Values estimated by a neural network for real and hypothetical materials.

## BaY2O4 (Cmcm)
ML-hybrid DFT (HSE06) results
ε_inf: 3.74

## CaYCuTe2S (Cmcm, #63)
ML-HSEsol results
ε_inf: 7.93

## Zn(HSeO3)2·H2O (P-1, #2), at 300 K
ML-DFT (r2SCAN) results
lattice thermal conductivity κl in the absence of isotopic disorder: 1.93 W m⁻¹ K⁻¹

## Zr(0001) on MgTiO3(0001) (ilmenite structure)
ML-r2SCAN+rVV10 with HSE06 band edges results
n-SBH: 0.53 eV

## nickel copper nitride Ni3CuN (Pm-3m, #221)
ML-DFT (r2SCAN) results
heat of formation: 0.02 eV atom⁻¹

## R-3c GaF3(01-12)/Fm-3m PbSe(100) interface
ML-r2SCAN+rVV10 with HSE06 band edges results
VBM of the film relative to the substrate: -6.97 eV

## tantalum ruthenium antimonide TaRuSb3 (P-4c2, #116), (1 1 1) slab
ML-DFT (r2SCAN) results
vacuum work function: 4.50 eV

## Ba2ZnMoO6 (Fm-3m)
ML-DFT (r2SCAN) results
ε_inf: 5.03

## SiGe3 covered by a-Ga0.9Y0.1O0.91N0.39
ML-r2SCAN with hybrid band edges results
remark: a learned potential made the glass; this method failed a lab check
conduction band offset (CBO, the insulator relative to the semiconductor): 0.15 eV

## cesium rubidium magnesium fluoride CsRb2MgF5 (Immm, #71)
ML-DFT (r2SCAN) results
hole mass: 8.7 m₀

## amorphous Al53Si35Ca12 oxynitride with 6% N
ML-r2SCAN+rVV10 results
remark: a learned potential made the glass
mass per unit volume: 2.81 g/cc

## yttrium rhodium zinc boride Y2Rh5ZnB2 (P4/mbm, #127), (1 0 0) slab
ML-DFT (r2SCAN) results
surface formation energy: 2.02 J/m^2

## Bi(0001)/LaGaO3(120) (orthorhombic perovskite structure) interface
ML-r2SCAN+rVV10 results
remark: this method failed a lab check
work of separation W_sep: 0.38 J/m^2

## P-3m1 BaMg2Bi2(0001) contacted by Fm-3m NbN(100)
ML-r2SCAN+rVV10 with HSE06 band edges results
remark: this method failed a lab check
n-SBH: 0.29 eV

## Sr6Ca9W5N20 (Pnma)
ML-DFT (r2SCAN) results
bulk elastic modulus: 81 GPa

## melt-quenched amorphous Zn-Mg-W-Zr-O (cation ratio Zn:Mg:W:Zr = 43:27:22:8)
ML-r2SCAN+rVV10 results
remark: a learned potential made the glass
Young modulus: 83 GPa

## LiCrHf2N4 (Imma), neutral N vacancy, N-rich
ML-DFT-PBEsol results
formation energy E_f: 2.89 eV

## MgTe6O13 (R-3, #148)
ML-r2SCANh results
ε_inf: 4.48

## P4/nmm LiOH(001)/F-43m ZnTe(110) interface
ML-r2SCAN+rVV10 results
remark: this method failed a lab check
work of separation W_sep: 0.14 J/m^2

## intermetallic Zr2Pt2Pd (1 1 0) surface (P4/mbm, #127)
ML-DFT (r2SCAN) results
vacuum work function: 4.19 eV

## Sr2YSbO6 (Fm-3m), C on Sb's site
ML-hybrid DFT (HSE06) results
remark: further charges may be stable
acceptor ionization energy (0/−1): 1.42 eV

## AgCrP2S6 (C2/c)
ML-r2SCAN+rVV10 results
shear modulus: 18.2 GPa

## V12Ga3Ge (Pmmm), neutral Ga vacancy, Ga-rich
ML-DFT (r2SCAN) results
formation energy E_f: 3.66 eV

## NaGeSb (F23, #196)
ML-r2SCAN+rVV10 results
hole mass: 0.287 m₀